ML-DFT (r2SCAN) predicts that the (102) surface of La3SnSi (I4/mcm) has a WF of 2.91 eV.

ML-r²SCAN+rVV10 with HSE06 band edges predicts that P-4m2 InGaSb2(100) [zincblende (110)] on R-3m NaErS2(0001) (remark: 4f levels left out) has a valence band lineup (film measured from the substrate) of 0.18 eV.

ML-r²SCAN+rVV10 gives amorphous IGTO (In:Sn:Ga = 60:31:9) (remark: a learned potential made the glass) a formation energy per atom of -1.79 eV/atom.

ML-DFT (r2SCAN) gives a (010)-oriented orthorhombic In₂PtHf surface (Cmcm) a WF of 4.25 eV.

ML-r²SCAN+rVV10 gives rhombohedral Sn₃Y₄Ca₄Te₄As (R3m) an estimated bandgap of 0.00 eV.

ML-hybrid DFT (HSE06) gives a (001)-oriented monoclinic TaMg₂N₃ surface (C2/c) (from the bulk band edges) an ionisation energy of 5.37 eV.

ML-r²SCAN+rVV10 gives amorphous Sn-In-Si-O (cation ratio Sn:In:Si = 79:12:9) (remark: a learned potential made the glass) an E of 119 GPa.

ML-DFT (r2SCAN) gives a dilute Ba solute in Au (Fm-3m) a solution energy relative to the elemental solute of -0.27 eV.

ML-r²SCAN+rVV10 with HSE06 band edges predicts that the Sr_K defect in orthorhombic TaPdBaKO₆ (Pnnm) (at the chemical potential limit most favorable to the defect) (remark: further charges may be stable) has an energy of defect formation with the Fermi level at the gap centre of -0.22 eV.

ML-DFT (r2SCAN) gives the Ge(111)/Hf₂Cu interface an interfacial energy per unit area (γ_int) of -0.28 J/m2.

ML-DFT (r2SCAN) predicts that a (010)-oriented monoclinic AlZn₂Cu₆ surface (C2/m) has a γ_surf of 1.46 J/m2.

ML-hybrid DFT (HSE06) gives orthorhombic CrCa₃N₃ (Cmcm) an estimated bandgap of 1.35 eV.

an ML model of a dielectric-dependent hybrid + SOC gives the PbTiO₃/CaZrₓTi₁₋ₓO₃ (x = 0.5) heterojunction on a (001) SrTiO₃ substrate (remark: this method failed a lab check) a valence band lineup (first layer measured from the second layer) of 1.44 eV.

ML-DFT (r2SCAN) gives a (241̄)-oriented monoclinic Ga₃Be₂KO₇ surface (C2/c) (from the bulk band edges) an ionisation energy of 6.81 eV.

an ML model of a dielectric-dependent hybrid + SOC predicts that the LaGaO₃/BaTiO₃ heterojunction on a (001) BaTi₀.₅Ge₀.₅O₃ substrate (remark: this method failed a lab check) has a valence band lineup (first layer measured from the second layer) of -0.27 eV.

ML-hybrid DFT (HSE06) gives amorphous Se-S-Si (39 at.% S and 9 at.% Si, balance Se) (remark: a learned potential made the glass) an estimated bandgap without tail states of 2.67 eV.

ML-r²SCAN with HSE06 band edges predicts that the Ge(111)/SrSi interface (remark: this method failed a lab check) has a Schottky barrier to the conduction band of 0.59 eV.

ML-DFT (r2SCAN) predicts that Ti₃Be on an Al₂O₃ substrate, with 2 interfacial O atoms per nm² (remark: a learned potential made the glass; this method failed a lab check) has a metal gate effective work function of 3.70 eV.

ML-DFT (r2SCAN) gives a (101)-oriented monoclinic Pd₂La₃Sr₆N₂ surface (P2/m) a WF of 2.62 eV.

ML-PBEsol + SOC gives tetragonal Fe₄LiN₄ (I4/m) a resistivity ρ at 300 K of 95 μΩ-cm.

ML-DFT (r2SCAN) predicts that crystalline W3YC4 on amorphous HfSiO4 with 7 O/nm² between them (remark: a learned potential made the glass; this method failed a lab check) has a metal gate effective work function of 4.17 eV.

ML-DFT (r2SCAN) predicts that cubic GaNi₅Nd (F4̄3m) has a formation energy per atom of -0.24 eV/atom.

ML-hybrid DFT (HSE06) predicts that orthorhombic ZnCd₂Se₃ (Imm2) has an estimated bandgap of 1.69 eV.

ML-r²SCAN+U+rVV10 and HSE06 gives orthorhombic MnF₅ (Pbcm) a high-frequency dielectric constant of 2.92.